Estimated by a model fitted to DFT

| Formula | Theory | Remark | Ideal work of separation [J/m^2] |
|---|---|---|---|
| Co(0001)/fluorite-structured SrF2(110) stack | ML-r2SCAN+rVV10 | this method failed a lab check: a work of adhesion's change between two substrates | 0.5 |
| Lu(0001) [P6_3/mmc]/PtCoO2(01-12) [R-3m] stack | ML-r2SCAN+rVV10 | - | 4.4 |